Surrogate-model predictions

Compound & Functional & Remark & Work of separation W_sep [J m⁻²] \\
\hline
cubic Nb(100)/tetragonal K2PtCl4(001) interface & ML-r²SCAN+rVV10 & this method failed a lab check: work of separation & 2.15 \\
hexagonal Mg(10-11)/cubic BN(110) interface & ML-r²SCAN+rVV10 & this method failed a lab check: work of separation & 0.98 \\